# Values estimated by a neural network for possibly hypothetical materials (not calculations)

ordered RbLiTe0.5S0.5 in Pmma / ML-HSE06 / estimated band gap with SOC: 2.92 eV
cobalt niobium telluride CoNbTe5 in P2_1/m / ML-r²SCAN+rVV10 / centroid of the phonon DOS: 129 cm-1
TaSiAs in Pnma / ML-r²SCAN / volume-normalised absorption cross-section of a small spherical particle in water over 700–1350 nm: 3.55 μm²/μm³
Ti-Ta-Co compound Ti5TaCo4 in P4/mmm / ML-r²SCAN / interband imaginary permittivity ε″ at 5 eV: 9.8